Properties predicted by machine learning for real and hypothetical materials (not first-principles results)

When triclinic Cr3Ni6Rh2 (P-1) is calculated with ML-r2SCAN, the bulk modulus B0 is 186 GPa.

When Sr4P2BrCl (P2/m) is calculated with ML-r2SCAN+rVV10, the bulk modulus B0 is 35.1 GPa.

We ran ML-r2SCAN+rVV10 on hexagonal K2ThCl6 (P-62m) and found that its bulk modulus B0 is 25.3 GPa.

When hexagonal Na2CrNi12Ge10 (P-6m2) is calculated with ML-r2SCAN, the bulk modulus B0 is 128 GPa.

We ran ML-r2SCAN on orthorhombic SrCa2Mg (Cmcm) and found that its bulk modulus B0 is 18.3 GPa.

We ran ML-r2SCAN on tetragonal Sr2Ir4AlSn3 (P-4m2) and found that its bulk modulus B0 is 119 GPa.

When rhombohedral Ta8Mg (R-3) is calculated with ML-r2SCAN, the bulk modulus B0 is 172 GPa.

When MnSnTeO6 (P-6) is calculated with ML-r2SCAN+U, the bulk modulus B0 is 148 GPa.

When monoclinic La2Mo3O12 (C2/c) is calculated with ML-r2SCAN, the bulk modulus B0 is 63 GPa.

When rhombohedral Zn3Ga5 (R-3m) is calculated with ML-r2SCAN, the bulk modulus B0 is 69 GPa.

When EuHg4P12Te (P-6) is calculated with ML-r2SCAN+rVV10, the bulk modulus B0 is 37.7 GPa.

We ran ML-r2SCAN+rVV10 on trigonal Ti2Te3S (P-3m1) and found that its bulk modulus B0 is 31.6 GPa.